Surrogate-model predictions

Compound & Functional & Remark & Result \\
\hline
hexagonal Mo2GaC(10-12) on hexagonal thulium(0001) & estimated r2SCAN+rVV10 & - & work per unit area to separate the interface into two free surfaces 3.78 J m⁻² \\
cubic yttrium antimonide (100) on t-ZrO2(101) & estimated r2SCAN+rVV10 & this method failed a lab check: work of separation & work per unit area to separate the interface into two free surfaces 0.95 J m⁻² \\
Pd(001) on Al2SiO5(101) (andalusite structure) & estimated r2SCAN+rVV10 & this method failed a lab check: a work of adhesion's change between two substrates & reversible work per unit area to separate the interface into two free surfaces 1.03 J m⁻² \\
cubic trimolybdenum silicide (110) on zinc-blende boron nitride (110) & estimated r2SCAN+rVV10 & this method failed a lab check: work of separation & work per unit area to separate the interface into two free surfaces 2.44 J m⁻² \\
Pm-3m ErMg(111) on I4/mmm NbPd3(001) & estimated r2SCAN+rVV10 & - & work per unit area to separate the interface into two free surfaces 3.63 J m⁻² \\
orthorhombic yttrium monosilicide (010) on full-Heusler Co2FeAl(110) & estimated r2SCAN+rVV10 & - & work per unit area to separate the interface into two free surfaces 2.53 J m⁻² \\
orthorhombic Ti9Se2(010) on orthorhombic indium(I) iodide (111) & estimated r2SCAN+rVV10 & this method failed a lab check: work of separation & work per unit area to separate the interface into two free surfaces 1.21 J m⁻² \\
cubic indium phosphide (110) on orthorhombic strontium pyroniobate (010) & estimated r2SCAN+rVV10 & - & work per unit area to separate the interface into two free surfaces 0.82 J m⁻² \\
cubic strontium oxide (100) on tetragonal AgLaOS(001) & estimated r2SCAN+rVV10 & - & work per unit area to separate the interface into two free surfaces 1.17 J m⁻² \\
rhenium(0001) bonded to potassium chloride (110) (rock salt structure) & estimated r2SCAN+rVV10 & this method failed a lab check: a work of adhesion's change between two substrates & reversible work per unit area to separate the interface into two free surfaces 0.45 J m⁻² \\
Fm-3m Al(110) on Pm-3m ThRh3(100) & estimated r2SCAN+rVV10 & - & work per unit area to separate the interface into two free surfaces 5.62 J m⁻² \\
orthorhombic iridium monosilicide (011) on face-centered cubic aluminum(100) & estimated r2SCAN+rVV10 & - & work per unit area to separate the interface into two free surfaces 2.66 J m⁻² \\
cubic LuRh2(111) on L12 VRh3(111) & estimated r2SCAN+rVV10 & - & work per unit area to separate the interface into two free surfaces 4.65 J m⁻² \\
orthorhombic Nb2B3(010) on cubic BaNbO3(100) & estimated r2SCAN+rVV10 & - & work per unit area to separate the interface into two free surfaces 2.6 J m⁻² \\
Al3Sc(111) bonded to calcium molybdate (112) (scheelite structure) & estimated r2SCAN+rVV10 & this method failed a lab check: a work of adhesion's change between two substrates & reversible work per unit area to separate the interface into two free surfaces 0.94 J m⁻² \\
cubic BaMoO3(110) on tetragonal niobium arsenide (001) & estimated r2SCAN+rVV10 & - & work per unit area to separate the interface into two free surfaces 2.71 J m⁻² \\
face-centered cubic aluminum(110) on orthorhombic lanthanum indate (110) & estimated r2SCAN+rVV10 & this method failed a lab check: work of separation & work per unit area to separate the interface into two free surfaces 1.68 J m⁻² \\
beryllium(0001) bonded to lead fluoride (110) (fluorite structure) & estimated r2SCAN+rVV10 & this method failed a lab check: a work of adhesion's change between two substrates & reversible work per unit area to separate the interface into two free surfaces 0.42 J m⁻² \\
cubic Nb3Al2C(100) on tetragonal Sr4P2O(001) & estimated r2SCAN+rVV10 & this method failed a lab check: work of separation & work per unit area to separate the interface into two free surfaces 1.93 J m⁻² \\
cubic hafnium carbide (100) on rhombohedral strontium cyanamide (01-12) & estimated r2SCAN+rVV10 & this method failed a lab check: work of separation & work per unit area to separate the interface into two free surfaces 0.82 J m⁻² \\
cubic strontium titanate (110) on orthorhombic strontium stannate (001) & estimated r2SCAN+rVV10 & - & work per unit area to separate the interface into two free surfaces 3 J m⁻² \\
tetragonal Ba3In2O6(001) on half-Heusler ZrCoBi(110) & estimated r2SCAN+rVV10 & - & work per unit area to separate the interface into two free surfaces 1.62 J m⁻² \\
tetragonal silver gallium sulfide (101) on cubic barium stannate (110) & estimated r2SCAN+rVV10 & - & work per unit area to separate the interface into two free surfaces 1.06 J m⁻² \\
TiAl3-type NbGa3(101) on A15 Nb3Au(100) & estimated r2SCAN+rVV10 & - & work per unit area to separate the interface into two free surfaces 3.76 J m⁻² \\
NaCl-type terbium arsenide (100) on tetragonal CoPt(101) & estimated r2SCAN+rVV10 & - & work per unit area to separate the interface into two free surfaces 2.4 J m⁻² \\
cubic yttrium dodecaboride (100) on normal spinel magnesium indium sulfide (100) & estimated r2SCAN+rVV10 & this method failed a lab check: work of separation & work per unit area to separate the interface into two free surfaces 1.26 J m⁻² \\
Pm-3m ScAl3(110) on F-43m BP(110) & estimated r2SCAN+rVV10 & this method failed a lab check: work of separation & work per unit area to separate the interface into two free surfaces 2.28 J m⁻² \\
monoclinic Ta2Se3(10-1) on cubic rubidium hexachlorostannate (100) & estimated r2SCAN+rVV10 & this method failed a lab check: work of separation & work per unit area to separate the interface into two free surfaces 0.24 J m⁻² \\
fcc copper(100) on orthorhombic potassium triselenide (110) & estimated r2SCAN+rVV10 & this method failed a lab check: work of separation & work per unit area to separate the interface into two free surfaces 1.53 J m⁻² \\
inverse perovskite Ti3AlN(111) on rhombohedral nickel chloride (0001) & estimated r2SCAN+rVV10 & this method failed a lab check: work of separation & work per unit area to separate the interface into two free surfaces 0.34 J m⁻² \\
orthorhombic scandium monogermanide (111) on hexagonal Zr5Si3(10-10) & estimated r2SCAN+rVV10 & - & work per unit area to separate the interface into two free surfaces 3 J m⁻² \\
tetragonal NbPd3(001) on hexagonal vanadium aluminum carbide (10-10) & estimated r2SCAN+rVV10 & - & work per unit area to separate the interface into two free surfaces 3.34 J m⁻² \\